Estimates, from a fitted model

# ML-estimated average atomic volume [Å³]; ML-estimated hardness [GPa]; ML-estimated bulk modulus [GPa]
DyNiB 14.6 9 128
MgC32N8Cl16 16.8 1.9 10.5
N2P 9.4 19 141
LaTaO3 13.2 10 179
BaNC5Br2O5 17.6 2.0 16.5
Ca3(CdSb2)2 29 2.1 41.8
EuTi(NiSb)2 19.9 4.7 82
SrLuAgS3 (Cmcm, No. 63) 22 2.3 60
FeH6Ge2SeCl3 16.7 1.2 13.5
CoH5C2 7.8 2.8 24.2
LiFePO4Cl 13.2 4.5 52
Gd2Pd17 15.9 2.1 162
VSe4N4F3 18.5 1.4 13.9
Na2CdSiO4 13.3 4.0 73
KNa2O4P 13.7 2.4 48.6
Tl2FeZnN6C6 17.1 2.4 35.9
AlTeH6C2F3 12.6 1.5 10.8
DyB5CoO10 8.9 14 180
BaCoBi2O5 15.9 3.8 62
LiFe0.3Mn0.7VO4 11.4 5.8 99
Zr9H9CdIN3 12.6 6.5 118
CuIr2La2O14S2 13.2 5.7 85
Mg0.85Zn0.15O 9.4 9 159
BaTaS2F6 17.5 2.3 28.2